Machine-learning estimates, not calculations

At the ML-r²SCAN+rVV10 level, R-3m Ti5Al2C3(0001) on P63/mmc Dy(0001) shows a work of interfacial separation of 2.9 J/m². According to ML-r²SCAN+rVV10, Hf₅Al₃N (101̄0) grown on ScAl₃ (100) has a work of interfacial separation of 2.8 J/m². According to ML-r²SCAN+rVV10, P₂O₅ (100) grown on ferroelectric orthorhombic ZrO₂ (100) has a work of interfacial separation of 0.9 J/m². At the ML-r²SCAN+rVV10 level, Ga(010) on Al2O3(0001) (corundum structure) (remark: this method failed a lab check: a work of adhesion's change between two substrates) shows a work of separation (WoS) of 0.9 J/m².